Surrogate-model predictions

Q: What does ML-HSE06 give for B on Sn's site next to interstitial Cl in rutile SnO2 (remark: shallow levels aren't counted)?
A: The depth of the +2/+1 level below the CBM is 2.47 eV.

Q: What does estimated HSE06 give for a complex of Hf in place of one Si atom and Sr at a Si site in α-quartz SiO2?
A: The binding energy (positive if they attract) (Hf_Si(0) + Sr_Si(-2) → Hf_Si–Sr_Si(-2)) is 0.11 eV.

Task: estimate the ML-HSE06 result for the F_Se-V_Zn complex in zinc-blende ZnSe [F-43m].
Answer: binding energy of the -1 complex 1.51 eV

Task: estimate the surrogate HSE06 result for a vacancy of Si next to interstitial Ni in diamond cubic Si [Fd-3m] (remark: shallow levels aren't counted).
Answer: ε(+1/0) referenced to the valence band edge 0.11 eV

Task: estimate the surrogate HSE06 result for a complex of an iron interstitial and a manganese interstitial in BN [F-43m] (remark: shallow levels aren't counted).
Answer: +3/+2 ionization level above the VBM 1.47 eV

Task: estimate the ML-HSE06 result for Zn on the Al sublattice adjacent to Zn on the Al sublattice in wurtzite AlN (remark: shallow levels aren't counted).
Answer: 0/-1 thermodynamic level (from VBM) 0.81 eV

Q: What does estimated r2SCAN give for the interstitial Co atom [+2] in TiO2 [I41/amd] (anatase)?
A: The long-range migration barrier is 0.79 eV.

Task: estimate the ML-HSE06 result for Zn at a site normally held by Ga adjacent to Y on the Ga sublattice in wurtzite GaN.
Answer: fixed-charge binding energy for Y_Ga(0) + Zn_Ga(0) → Y_Ga–Zn_Ga(0) 0.12 eV

Q: What does ML-predicted HSE06 give for the Fe_Zn-Na_Zn pair in wurtzite ZnO?
A: The binding energy of the complex formed via Fe_Zn(+2) + Na_Zn(-1) → Fe_Zn–Na_Zn(+1) is 1.11 eV.

Q: What does ML-HSE06 give for B in place of one C atom next to an O interstitial in C [Fd-3m]?
A: The binding energy (positive if they attract) (B_C(-1) + O_i(-2) → B_C–O_i(-3)) is -1.49 eV.

Task: estimate the ML-predicted HSE06 result for substitutional B on the Be site paired with the C_O substitutional defect at nearest-neighbour distance in wurtzite BeO (remark: shallow levels aren't counted).
Answer: ε(+4/+3) referenced to the valence band edge 0.61 eV

Q: What does ML-HSE06 give for the Ag_Ga-As_In pair in In0.5Ga0.5As, with In and Ga in alternate (001) planes (the real alloy is mostly random)?
A: The E_B (neutral) is 1.6 eV.

Task: estimate the ML-predicted HSE06 result for a single Ba atom replacing Ge and Cu occupying one Ge site side by side in rutile GeO2 [P42/mnm] (remark: shallow levels aren't counted).
Answer: (-1/-2) level measured from the valence band maximum 1.84 eV

Q: What does surrogate HSE06 give for Y at a site normally held by Zr adjacent to one Sn atom in place of a host Zr atom in m-ZrO2 (remark: shallow levels aren't counted)?
A: The -1/-3 thermodynamic level (from VBM) is 4.38 eV.

Q: What does surrogate HSE06 give for a nearest-neighbor pair of a lithium atom at an interstitial site and interstitial cobalt in β-Ga2O3 (remark: shallow levels aren't counted)?
A: The E(+3/+2) − E_VBM is 2.13 eV.

Q: What does ML-estimated HSE06 give for the 1NN complex of As substituting for In with substitutional Na on the In site in zinc-blende InP [F-43m] (remark: shallow levels aren't counted)?
A: The (0/-1) level measured from the valence band maximum is 1.15 eV.

Task: estimate the ML-HSE06 result for the N-on-O substitution directly beside Sr substituting for Ga in crystalline InGaZnO4, with Ga and Zn ordered in rows (remark: shallow levels aren't counted).
Answer: location of ε(+1/-1) above the valence band edge 1.66 eV

Q: What does surrogate HSE06 give for interstitial S diffusion in GaAs [F-43m] (zinc-blende, charge -2)?
A: The diffusion barrier is 1.14 eV.

Task: estimate the estimated r2SCAN result for As_O + V_O complex [-1] in litharge-type SnO.
Answer: activation energy for migration 2.17 eV

Q: What does ML-predicted HSE06 give for the B_Si-F_i pair in orthorhombic Si2N2O?
A: The pair binding energy (B_Si(-1) + F_i(-1) → B_Si–F_i(-2)) is -0.71 eV.

Q: What does ML-predicted HSE06 give for the W_Hf-O_i pair in polar orthorhombic HfO2?
A: The stabilization energy of the pair in W_Hf(0) + O_i(-2) → W_Hf–O_i(-2) is 0.17 eV.

Task: estimate the estimated HSE06 result for a nearest-neighbor pair of a F interstitial and N in place of one Si atom in 4H-SiC [P63mc] (remark: shallow levels aren't counted).
Answer: thermodynamic charge transition level (-1/-2) from the valence band 2.87 eV

Q: What does ML-estimated HSE06 give for substitutional I on the N sublattice paired with a Mn interstitial in β-Si3N4 (remark: shallow levels aren't counted)?
A: The ε(+1/0) − E_V is 3.78 eV.

Task: estimate the ML-predicted r2SCAN result for Cr_int^+2 in MgO (rock-salt).
Answer: long-range migration barrier 0.68 eV